Approximate values: calculated results with some random noise added.

With exchange and correlation described by approximate hybrid DFT (HSE06), the ε(+2/+1) − E_v for a complex of substitutional Sn on the Ga site and a vacant N site in wurtzite gallium nitride is about 2.25 eV.
The entry for N on O's site next to Nb on Sn's site in rutile SnO2 (P42/mnm) records the approximate DFT (r2SCAN) ε(+1/0) − E_v as about 0.7 eV.
For reference, the approximate DFT (r2SCAN) ε(+1/0) − E_v for a complex of substitutional B on the Ga site and H in an interstitial position in ZB gallium arsenide is about 0.2 eV.
Checked the approximate hybrid DFT (HSE06) ε(−2/−3) − E_v for a complex of substitutional C on the S site and substitutional P on the S site in 2H-molybdenum disulphide (P63/mmc) (remark: C_S–P_S(-2) has its parts in two layers; C_S–P_S(-3) has its parts in two layers; at or just beyond a band edge in HSE06) and got 0.5 eV.
With exchange and correlation described by approximate hybrid DFT (HSE06), the ε(−1/−2) − E_v for a complex of a substitutional Au dopant and Li in an interstitial position in diamond cubic silicon (Fd-3m) is 1.24 eV.
In this work, the ε(+3/+1) − E_v for Nb on Hf's site next to S on O's site in monoclinic HfO2 (P21/c) (remark: a level of Nb_Hf–S_O may be missing) at the approximate DFT (r2SCAN) level is 0.83 eV.
Evaluating the ε(−2/−3) − E_v for the Sb–vacancy pair (E center) in diamond-cubic germanium with approximate hybrid DFT (HSE06) gives 1.0 eV.
With exchange and correlation described by approximate DFT (r2SCAN), the ε(+4/+2) − E_v for C on O's site next to Mg on Hf's site in HfZrO4 (Pc, an ordered alloy) (remark: the host may rearrange around C_O–Mg_Hf(+4); C_O–Mg_Hf(+4) may not be converged) is about 1.30 eV.
[approximate DFT (r2SCAN)] The ε(+1/−1) − E_v for a complex of substitutional Al on the Si site and a vacant O site in quartz (silica) (P3221) is 3.27 eV.
Entry for Re on W's site next to a vacancy of W in 2H-WS2 (P63/mmc): approximate hybrid DFT (HSE06) ε(0/−1) − E_v = -0.5 eV.
We consider a complex of substitutional Sc on the Hf site and H in an interstitial position in hafnia (HfO2) (Pca21), for which the approximate hybrid DFT (HSE06) ε(+1/0) − E_v is 0.82 eV.
If you need the ε(0/−2) − E_v for a complex of substitutional B on the Si site and Li in an interstitial position in α-quartz silica (P3221) (remark: the host may rearrange around B_Si–Li_i(-2); some electrons of B_Si–Li_i(-2) may be the host's own; B_Si–Li_i(-2) may not be converged), approximate PBE0 gives 7.67 eV.
Modelling a complex of substitutional Cl on the Se site and a vacant Se site in zinc-blende ZnSe (F-43m) (remark: the host may rearrange around Cl_Se–v_Se(+1); the host may rearrange around Cl_Se–v_Se(-1)) with approximate hybrid DFT (HSE06), one finds that the ε(+1/−1) − E_v is 2.19 eV.
